ML-DFT-r2SCAN gives (Ag,Sr)Ox-inserted amorphous SiO2/HfO2 (inserted cations: 75% Ag, 25% Sr) (remark: a learned potential made the glass; this method failed a lab check; the HfO2 is largely crystalline) a Vt shift of -1.06 V.
ML-r2SCAN and r2SCAN+rVV10 gives ZnAl2S4 (space group R3m) a static dielectric constant of 10.
ML-DFT-HSE06 predicts that CsCaSbCl6 (space group Amm2) has a predicted bandgap energy of 4.2 eV.
ML-r2SCAN+rVV10 gives a dilute V impurity in Bi (space group R-3m) a ΔH_sol (elemental solute reference) of 1.7 eV.
ML-DFT-r2SCAN predicts that the (001) La2FeRhTe6 surface (space group Pmn21) has a specific surface energy of 0.4 J m⁻².
ML-DFT-r2SCAN predicts that BaLaEuAl4Cd11 (space group P6/mmm) has a ħω_p of 3.4 eV.
ML-r2SCAN+rVV10 with HSE06 band edges gives the SrCuAs(10-10) [P63/mmc]/RbLaO2(10-14) [R-3m] heterojunction a valence band lineup (film measured from the substrate) of 2.8 eV.
ML-DFT-PBEsol predicts that LaGa4PrN6 (space group Cm) has a static dielectric constant of 20.
ML-r2SCAN+rVV10 gives the (311) surface of Ho8Sc4Pt3Se9 (space group F-43m) a specific surface energy of 1.1 J m⁻².
ML-DFT-HSE06 gives melt-quenched amorphous AlSiSrOxNy (Al:Si:Sr = 48:42:10, O:N = 95:5) (remark: a learned potential made the glass) a predicted electronic band gap taking tail states into account of 4.9 eV.
ML-HSE06 with spin–orbit coupling predicts that the InxGa1−xAs (x = 0.9375)/GaAs1−xSbx (x = 0.75) heterojunction, strained to InAs (001) (remark: this method failed a lab check) has a conduction band lineup (second layer measured from the first layer) of 0.6 eV.
ML-r2SCAN on a learned potential's paths predicts that Ba vacancy diffusion in BaLaAuS3 (space group Cmcm) (ion charge: 1, path: the easiest) has a diffusion barrier of 1.5 eV.